NaMgF3(001)/hexagonal CdSe(11-20) heterostructure
functional: ML-r²SCAN+rVV10 with HSE06 band edges
Ec(NaMgF3) - Ec(CdSe): 3.76 eV

rhombohedral LaAlO3(10-14)/Ba3MgNb2O9(11-20) heterostructure
functional: ML-r²SCAN+rVV10 with HSE06 band edges
Ec(LaAlO3) - Ec(Ba3MgNb2O9): 1.24 eV

RbMnF3(110)/GaSb(110) heterostructure
functional: ML-r²SCAN+rVV10 with HSE06 band edges
Ec(RbMnF3) - Ec(GaSb): 1.70 eV

RuSi(100)/WS2(0001) heterostructure
functional: ML-r²SCAN+rVV10 with HSE06 band edges
Ec(RuSi) - Ec(WS2): -0.19 eV

R-3m MgCN2(01-12) on P63mc GaN(10-10), fit 2
functional: ML-r²SCAN+rVV10 with HSE06 band edges
Ec(MgCN2) - Ec(GaN): 1.39 eV

Cu2ZnSiTe4(001)/SnSe(100) (Pnma) heterostructure, fit 2
functional: ML-r²SCAN+rVV10 with HSE06 band edges
Ec(Cu2ZnSiTe4) - Ec(SnSe): 0.29 eV

K2SO4(100)/InP(110) heterostructure, fit 2
functional: ML-r²SCAN+rVV10 with HSE06 band edges
Ec(K2SO4) - Ec(InP): 3.59 eV

BaZrO3(100)/CaMg2As2(0001) heterostructure
functional: ML-r²SCAN+rVV10 with HSE06 band edges
Ec(BaZrO3) - Ec(CaMg2As2): -0.49 eV